Surrogate-model predictions

{"formula": "zinc-blende GaSb", "case": "V_Ga defect in the first coordination shell of substitutional Al on the Ga site", "xc": "estimated HSE06", "remark": "shallow levels aren't counted", "-2/-3 thermodynamic level below the CBM [eV]": 0.32}
{"formula": "cubic In2O3", "case": "complex of an Al_In substitution and substitutional Ba on the In sublattice", "xc": "surrogate HSE06", "binding energy (positive if they attract) (Al_In(0) + Ba_In(0) → Al_In–Ba_In(0)) [eV]": 0.69}
{"formula": "4H-SiC", "sg": "No. 186", "case": "bismuth on the carbon site complexed with vanadium on the silicon site", "xc": "ML-HSE06", "E_bind for (Bi_C–vanadium_Si)⁺ formed from Bi_C⁺ + vanadium_Si⁰ (positive if bound) [eV]": 1.05}
{"formula": "LiTaO3", "sg": "R3c", "case": "Ag interstitial in the 0 charge state, rhombohedral", "xc": "estimated HSE06", "migration energy [eV]": 1.08}